Values estimated by a neural network for real and hypothetical materials.

| compound | symmetry | system | theory | formation energy [eV] |
|---|---|---|---|---|
| Sr3NdAl3HfO12 | Amm2, no. 38 | V(O)^0 defect, O-rich limit | ML-DFT-r2SCAN | 0.24 |
| Ti5N4 | I4/m, no. 87 | V(Ti)^0 defect, Ti-rich limit | ML-DFT-r2SCAN | 2.77 |
| Ba3Pt2Zn2Ge4 | Immm, no. 71 | V(Pt)^0 defect, Pt-rich limit | ML-DFT-r2SCAN | 1.98 |
| CoPdTe6 | R-3, no. 148 | V(Co)^0 defect, Co-rich limit | ML-DFT-r2SCAN | 1.24 |
| Zr4Ga2N | I4_1/amd, no. 141 | V(Zr)^0 defect, Zr-rich limit | ML-DFT-r2SCAN | 2.27 |
| LaScGe | P4/nmm, no. 129 | V(Ge)^0 defect, Ge-rich limit | ML-DFT-r2SCAN | 3.50 |
| MgTa2Rh3Sb3 | Cc | neutral Ta vacancy, Ta-rich | ML-r2SCAN+rVV10 | 3.38 |
| LaVN2 | C2, no. 5 | v(V)^0 defect, V-rich limit | ML-DFT-r2SCAN | 3.00 |
| Hf17TiO19B11 | Cm, no. 8 | V(B)^0 defect, B-rich limit | ML-DFT-r2SCAN | 1.36 |
| Mn3InO6 | R-3, no. 148 | V(O)^0 defect, O-rich limit | ML-DFT-r2SCAN | 3.45 |
| Li3Sc3Se2S4 | P2_1/c, no. 14 | V(Li)^0 defect, Li-rich limit | ML-DFT-r2SCAN | 3.02 |
| Mo3Se4 | P6_3/m, no. 176 | V(Se)^0 defect, Se-rich limit | ML-DFT-r2SCAN | 2.73 |
| Ti8Ru13Si7 | P4/m, no. 83 | V(Ti)^0 defect, Ti-rich limit | ML-DFT-r2SCAN | 2.12 |
| La6RuRhPt2 | R3 | neutral Rh vacancy, Rh-rich | ML-DFT-r2SCAN | 2.01 |
| Mn8GaSi7N16 | I-4, no. 82 | V(N)^0 defect, N-rich limit | ML-DFT-r2SCAN | 2.68 |
| GdFeO3 | P6_3cm, no. 185 | V(Fe)^0 defect, Fe-rich limit | ML-DFT-r2SCAN | 6.22 |